Ta₃AlC₂(0001) contact on LaTaO₄(001) (P2/c), fit 3 / ML-r²SCAN+rVV10 with HSE06 band edges (remark: this method failed a lab check) / n-SBH: 1.34 eV
orthorhombic GaCrSe₃ (Pnma), Si on the Ga site (SiGa) / ML-HSE06 (remark: further charges may be stable) / trap level Et − Ev (0/1-): 1.88 eV
Cmc21 HfGeTe4(010) on I-42d CuGaS2(110) / ML-r²SCAN+rVV10 (remark: this method failed a lab check) / work of separation per unit area: 0.25 J/m^2
tetragonal BaPrAs₃O₁₀ (I4̄m2) / ML-r²SCAN / total (electronic + ionic) dielectric constant: 9.0